Machine-learning estimates, not calculations

{"formula": "hexagonal La2O3", "sg": "P-3m1", "case": "Ti on La's site next to interstitial Na", "xc": "surrogate hybrid DFT (HSE06)", "complex binding energy for (Ti(La)-Na(i))⁻¹ from Ti(La)⁻¹ + Na(i)⁰ (> 0 is attractive) [eV]": 0.48}